Estimated by a model fitted to DFT

Crystal & Method & Remark & Work of separation [J/m²] \\
\hline
Ti(0001) [P6$_3$/mmc] deposited on GaP(111)B [F$\bar{4}$3m] & surrogate r2SCAN+rVV10 & this method failed a lab check: work of separation & 3.78 \\
Ni$_3$Ge(111) [Pm$\bar{3}$m] deposited on MoSe$_2$(0001) [P6$_3$/mmc] & surrogate r2SCAN+rVV10 & this method failed a lab check: work of separation & 1 \\
SnF$_3$(100) [Fm$\bar{3}$m] deposited on Mg$_3$NF$_3$(100) [Pm$\bar{3}$m] & surrogate r2SCAN+rVV10 & - & 0.75 \\
Sn(100) on top of zinc blende-structured BN(110) & surrogate r2SCAN+rVV10 & this method failed its lab check & 0.54 \\
MoS$_2$(0001) [P6$_3$/mmc] deposited on InSe(0001) [P$\bar{6}$m2] & surrogate r2SCAN+rVV10 & - & 0.27 \\
NbN(100) [Fm$\bar{3}$m] deposited on YH$_2$(111) [Fm$\bar{3}$m] & surrogate r2SCAN+rVV10 & - & 1.94 \\
Bi(0001) on top of ZrO2-terminated BaZrO$_3$(001) & surrogate r2SCAN+rVV10 & this method failed a lab check: a work of adhesion's change between two substrates & 0.45 \\
Mo(110) on top of polar orthorhombic hafnia-structured ZrO$_2$(100) & surrogate r2SCAN+rVV10 & this method failed a lab check: a work of adhesion's change between two substrates & 2.24 \\
P6/mmm NbB2(0001) on Im-3m K(100) & surrogate r2SCAN+rVV10 & - & 1.46 \\
Pm-3m HoMg(110) on P-4m2 HgCdTe2(112) [zincblende (110)] & surrogate r2SCAN+rVV10 & this method failed a lab check: work of separation & 1.92 \\
Zn(0001) [P6$_3$/mmc] deposited on SrCaSi(100) [Pnma] & surrogate r2SCAN+rVV10 & this method failed a lab check: work of separation & 1.3 \\
Fm-3m YSe(100) on R-3m Ba3As2O8(0001) & surrogate r2SCAN+rVV10 & this method failed a lab check: work of separation & 0.47 \\
K(110) on top of ZnAl$_2$O$_4$(001) & surrogate r2SCAN+rVV10 & this method failed a lab check: a work of adhesion's change between two substrates & 0.87 \\
Au(110) [Fm$\bar{3}$m] deposited on Mg$_3$Sb$_2$(10$\bar{1}$1) [P$\bar{3}$m1] & surrogate r2SCAN+rVV10 & this method failed a lab check: work of separation & 1.58 \\
MnAs(10$\bar{1}$0) [P6$_3$/mmc] deposited on Ho(10$\bar{1}$0) [P6$_3$/mmc] & surrogate r2SCAN+rVV10 & - & 3.11 \\
Fm-3m HfN(100) on P4/nmm LiOH(001) & surrogate r2SCAN+rVV10 & this method failed a lab check: work of separation & 0.84 \\
HfO$_2$(001) [P4$_2$/nmc] deposited on ScF$_3$(100) [Pm$\bar{3}$m] & surrogate r2SCAN+rVV10 & - & 1.43 \\
NdAlO$_3$(10$\bar{1}$1) [R$\bar{3}$c] deposited on MgF$_2$(101) [P4$_2$/mnm] & surrogate r2SCAN+rVV10 & - & 1.24 \\
PtGe$_2$(110) [Pnnm] deposited on Ni$_2$Si(101) [Pnma] & surrogate r2SCAN+rVV10 & - & 2.6 \\
Al(111) [Fm$\bar{3}$m] deposited on BaBiO$_3$(001) [C2/m] & surrogate r2SCAN+rVV10 & this method failed a lab check: work of separation & 1.51 \\
Fd-3m Ge(111) on P42/mnm MgF2(110) & surrogate r2SCAN+rVV10 & - & 0.53 \\
LaRh$_2$(111) [Fd$\bar{3}$m] deposited on NaI(100) [Fm$\bar{3}$m] & surrogate r2SCAN+rVV10 & this method failed a lab check: work of separation & 0.7 \\
NiSi(011) [Pnma] deposited on Lu(10$\bar{1}$0) [P6$_3$/mmc] & surrogate r2SCAN+rVV10 & - & 3.8 \\
TiRu(100) [Pm$\bar{3}$m] deposited on Mn$_3$Ga(001) [I4/mmm] & surrogate r2SCAN+rVV10 & - & 4.21 \\